According to ML-r2SCAN+rVV10, FrYTe2 in P-1, No. 2 has an electron effective mass of 0.5 m₀. At the ML-r2SCAN+rVV10 level, the (111) surface of Sc2ZrO in Cmmm shows an E_surf of 1.6 J/m². According to ML-DFT (r2SCAN), LuNiC2 in Amm2, No. 38 has a compression modulus of 180 GPa. According to ML-r2SCAN and r2SCAN+rVV10, Ra4Bi2O in I4mm, No. 107 has a high-frequency dielectric constant ε∞ of 9.